Surrogate-model predictions

rhombohedral CaSnO3(01-12) on rhombohedral MgPdF6(01-12) was studied in ML-predicted r2SCAN+rVV10, where its work of separation equals 0.68 J/m².
rhombohedral Ge4As2Te7(0001) on tetragonal SrCu2O2(100) was studied in ML-predicted r2SCAN+rVV10, where its work of separation equals 0.68 J/m².
Within ML-predicted r2SCAN+rVV10, Pnma LaScO3(100) on F-43m AlP(110) is found to have a work of separation of 1.96 J/m².
Within ML-predicted r2SCAN+rVV10, rhombohedral RbIO3(11-20) on cubic MgAl2O4(110) is found to have a work of separation of 1.02 J/m².
Pb(111) on Ta2Si(101) (CuAl2 structure) was studied in ML-predicted r2SCAN+rVV10 (remark: this method has passed no lab check, and failed one on pairs that react), where its work of separation equals 1.88 J/m².
Within ML-predicted r2SCAN+rVV10, the interface between Co(0001) and Al-terminated AlB2(0001) (remark: this method has passed no lab check, and failed one on pairs that react) is found to have a work of separation of 4.36 J/m².
Within ML-predicted r2SCAN+rVV10, cubic Cu(110) on cubic YZn(100) is found to have a work of separation of 3.44 J/m².
cubic MgRh2O4(100) on tetragonal CuInTe2(001) was studied in ML-predicted r2SCAN+rVV10, where its work of separation equals 2.43 J/m².
the interface between Rh(001) and PbWO4(001) was studied in ML-predicted r2SCAN+rVV10 (remark: this method failed a lab check: a work of adhesion's change between two substrates), where its work of separation equals 1.18 J/m².
rhombohedral KNdS2(0001) on GaSe(0001) [P-6m2] was studied in ML-predicted r2SCAN+rVV10, where its work of separation equals 0.18 J/m².
Within ML-predicted r2SCAN+rVV10, Fm-3m PtSn2(110) on I4/mcm Zr2Ni(110) is found to have a work of separation of 2.9 J/m².
Within ML-predicted r2SCAN+rVV10, R-3m AgScO2(0001) on R-3m Ba3P2O8(0001) is found to have a work of separation of 1.13 J/m².
hexagonal Os(10-10) on tetragonal ZnGeP2(100) was studied in ML-predicted r2SCAN+rVV10 (remark: this method failed a lab check: work of separation), where its work of separation equals 2.99 J/m².
Within ML-predicted r2SCAN+rVV10, rhombohedral IrF3(01-12) on rhombohedral Cr2O3(01-12) is found to have a work of separation of 1.88 J/m².
cubic Ni3Ge(111) on cubic YZn(111) was studied in ML-predicted r2SCAN+rVV10, where its work of separation equals 3.2 J/m².
Pm-3m NbO(100) on Pm-3m ThTe(100) was studied in ML-predicted r2SCAN+rVV10, where its work of separation equals 3.02 J/m².
cubic Au(100) on rhombohedral Ni3Se2(01-12) was studied in ML-predicted r2SCAN+rVV10, where its work of separation equals 1.02 J/m².
Within ML-predicted r2SCAN+rVV10, HfO2(010) [Pbca] on monoclinic ZrS3(001) is found to have a work of separation of 0.29 J/m².
Ce(001) on Sr-ended SrVO3(001) (cubic perovskite structure) was studied in ML-predicted r2SCAN+rVV10 (remark: this method has passed no lab check, and failed one on pairs that react), where its work of separation equals 1.68 J/m².
Within ML-predicted r2SCAN+rVV10, cubic Mg2Ge(110) on orthorhombic CsS(011) is found to have a work of separation of 0.37 J/m².
P4/mbm YB4(001) on Fm-3m Al(100) was studied in ML-predicted r2SCAN+rVV10, where its work of separation equals 2.49 J/m².
hexagonal AlB2(10-12) on cubic HoN(100) was studied in ML-predicted r2SCAN+rVV10 (remark: this method failed a lab check: work of separation), where its work of separation equals 1.86 J/m².
cubic BN(110) on tetragonal PdS(101) was studied in ML-predicted r2SCAN+rVV10, where its work of separation equals 0.98 J/m².
Within ML-predicted r2SCAN+rVV10, hexagonal La(0001) on hexagonal BaTiSi3O9(0001) (remark: this method failed a lab check: work of separation) is found to have a work of separation of 1.82 J/m².